Machine-learning estimates, not calculations

P63/mmc PdTe(0001) on R-3m RbLaSe2(11-20) | surrogate r2SCAN+rVV10 (remark: this method failed a lab check: work of separation) | work of separation 0.8 J/m²
ZnGa2Te4(001) (I-4)/LaCuO2(01-12) (R-3m) stack | surrogate r2SCAN+rVV10 | work of separation 0.9 J/m²
HoTl(110) (Pm-3m)/YP(100) (Fm-3m) stack | surrogate r2SCAN+rVV10 | work of separation 1.3 J/m²
Gd3NbO7(010) (Cmcm)/MgSe(100) (Fm-3m) stack | surrogate r2SCAN+rVV10 | work of separation 0.8 J/m²
Rh(111) on Ta2O5(111) (B-type pentoxide structure) | surrogate r2SCAN+rVV10 (remark: this method failed a lab check: a work of adhesion's change between two substrates) | work of separation 1.3 J/m²
Nb(100) (Im-3m)/Ta2Se(001) (P4/nmm) stack | surrogate r2SCAN+rVV10 | work of separation 2.2 J/m²
PbS(110) (Fm-3m)/PrOBr(001) (P4/nmm) stack | surrogate r2SCAN+rVV10 | work of separation 0.3 J/m²
CdS(11-20) (P63mc)/Si2CN4(100) (Aea2) stack | surrogate r2SCAN+rVV10 | work of separation 0.7 J/m²